# Neural-network predictions (not calculations)

With ML-DFT-r2SCAN, we obtain for Ag2CaO2 (silver calcium oxide) (space group C2/c, no. 15) (evaluated at temperature T = 300 K) a lattice thermal conductivity along the c axis of 4.0 W m⁻¹ K⁻¹.
Calculations on the neutral Va_Sn defect in Cd-Sn compound CdSn2 (space group Pna2_1, no. 33) (under tin-rich conditions) with ML-DFT-r2SCAN yield a change in net magnetic moment of 0.00 μ_B.
Calculations on ordered SrGa0.5Al1.5 (space group Pmm2, no. 25) with ML-DFT-r2SCAN yield an Im(ε) at 633 nm of 11.8.
Calculations on Li1 S2 Se1 Sr1 Y1 (space group Cm, no. 8) with ML-DFT-r2SCAN yield a frequency ω of the strongest infrared-active mode of 242 cm^-1.
With ML-r2SCAN+rVV10, we obtain for C15H15N5O4 (space group P-1, no. 2) an energy spacing of the two uppermost valence bands of 0.045 eV.
Calculations on Ba6Y2Ta3AlO18 (space group Pmn21) with ML-DFT-r2SCAN yield a CB1–CB2 separation of 0.02 eV.
Calculations on Cs2 Pa1 Sb2 Te6 (space group C2/m, no. 12) with ML-r2SCAN+rVV10 yield a valence band DOS mass of 16.1 mₑ.
Calculations on Br2 H8 Mn1 N4 Si12 (space group Pnnm, no. 58) with ML-r2SCAN+rVV10 yield a Weiss temperature of -61 K.
With ML-DFT-r2SCAN, we obtain for Al6 La3 O10 Rb1 Si6 Th4 (space group R3m, no. 160) a magnetic moment per atom of 0.000 Bohr magnetons per atom.
Calculations on K2PuF6 (potassium plutonium fluoride) (space group P-31m, no. 162) with ML-r2SCAN shifted to the HSE06 gap yield a long-wavelength birefringence of 0.036.
With ML-DFT-r2SCAN, we obtain for the Co-Sn-Pd compound Co6SnPd (space group P-6m2, no. 187) an ε2^inter(1.25 eV) of 38.1.
With ML-r2SCAN+rVV10, we obtain for the neutral Va_Mg defect in Mg1 Na2 Se6 Si1 Zn2 (space group Cc, no. 9) (under magnesium-rich conditions) a change in net magnetic moment of 0.05 μ_B.